In place of calculations or measurements, all entries below give a machine-learned model's estimate of what the named method would yield. Some random noise has been added.

For the Ir(001)/TiO2-ended BaTiO3(001) (cubic perovskite structure) interface after the addition of 7.9 atoms of H per square nanometre (remark: this method failed a lab check: a work of adhesion's change between two substrates), the relaxed work of separation at the ML-r2SCAN+rVV10 level of theory is 0.82 J/m².
Here the relaxed work of separation (cost per unit area of detaching the film, with the impurity on the more favourable face) for the Mo(110)/ZrO2(101) (tetragonal zirconia structure) boundary decorated with a sheet density of 1.0e15 B atoms per cm² (remark: not checked against measurements) is given by ML-r2SCAN as 1.22 J/m².
Note that the ML-HSE06 binding energy (cost of moving the two defects far apart, all species neutral) for a single Pd atom replacing Si adjacent to a single Si vacancy in SiO2 (P3221) is 2.9 eV.
Here the pair binding energy (neutral charge states, negative if unbound) for a single Li atom replacing Si and the In-on-Si substitution side by side in SiGe, ordered as zinc blende (the real alloy is random) is given by ML-HSE06 as 0.64 eV.
In the case of the Cr(110)/NbB(111) (CrB structure) interface after the addition of a sheet density of 4.9e14 S atoms per cm² (remark: this method has passed no lab check, and failed one on pairs that react), the work of separation (relaxed, with the impurity staying on whichever surface gives the lower energy) from ML-r2SCAN+rVV10 is about 1.98 J/m2.
The ML-HSE06 pair binding energy (neutral charge states, negative if unbound) for the Ti interstitial next to a single Ca atom replacing In in InGaAs2 (P-4m2) is about 1.5 eV.
